Estimates, from a fitted model

ML-estimated elastic constant C11 [GPa]:
Ba6CoGeMgSi3 | 54
HfO3Zn | 320
Ir0.98Ru0.02 | 575
V2.1Mo0.9Si | 367
Ca2SSb2Se4 | 71
Zn0.7252Co0.0148Fe0.18Mg0.08Al1.99O4 | 290
Mn3Al2Si2.2Ge0.8O12 | 297
P4Si3 | 128
Br3LiNi | 45.8
Ga3Gd3Ge2Rh | 152
O14Si3Ta2Tb2 | 295
Rb0.95K0.05CdF3 | 110
Au4Pt | 232
CaCl0.1I0.9F | 66
DyLiO12Sb4 | 255
Zn0.55Ni0.45 | 210